Estimated by a model fitted to DFT

When a pair made of chlorine in an interstitial position and a nitrogen substitutional on phosphorus in ZB InP is calculated with estimated HSE06, the complex binding energy for N_P^{0} + Cl_i^{-1} → (N_P–Cl_i)^{-1} (positive means attraction) is 0.51 eV.
When a pair made of a zirconium substitutional on silicon and a rhenium substitutional on silicon in α-quartz SiO2 in P3_221 is calculated with estimated HSE06, the complex binding energy for Re_Si^{+3} + Zr_Si^{0} → (Re_Si–Zr_Si)^{+3} (positive means attraction) is 0.12 eV.